Predictions of a model fitted to DFT for materials that may not exist:

HgH₂₆C₃₀S₂ [P2₁/c] was studied in ML-r²SCAN+rVV10, where its estimated spin-orbit-corrected direct band-gap energy equals 2.04 eV.

Within ML-HSE06, Mg₅Cu₅I₂Br₂O₂₄ [P1̄] is found to have an estimated spin-orbit-corrected direct band-gap energy of 2.24 eV.

Within ML-r²SCAN+rVV10, CaCdSbI [R3̄m] is found to have an estimated spin-orbit-corrected direct band-gap energy of 0.80 eV.

Within ML-GW (G0W0 from r²SCAN), the strontium gallium palladium oxide SrGa₂PdO₆ [Fm3̄m] is found to have an estimated spin-orbit-corrected direct band-gap energy of 3.04 eV.

the zinc gallium arsenide ZnGaAs₃ [Pnn2] was studied in ML-r²SCAN+rVV10, where its estimated spin-orbit-corrected direct band-gap energy equals 0.91 eV.

Within ML-r²SCAN+rVV10, Sr₂BaBi₂ intermetallic [Ibam] is found to have an estimated spin-orbit-corrected direct band-gap energy of 0.40 eV.

Ba5Ac3B3WN11 [I-4] was studied in ML-GW (G0W0 from r²SCAN), where its estimated spin-orbit-corrected direct band-gap energy equals 1.37 eV.

Within ML-r2SCAN, SrLa2Ti2ZrO10 [P4mm] is found to have an estimated spin-orbit-corrected direct band-gap energy of 2.87 eV.